Calculated results with some random noise added

| Formula | Symmetry | System | Method | Remark | Transition level below conduction band (+2/+1) [eV] |
|---|---|---|---|---|---|
| monoclinic HfO2 | P21/c | S on O's site next to W on Hf's site | approximate DFT-HSE06 | a level of S_O–W_Hf may be missing | 2.36 |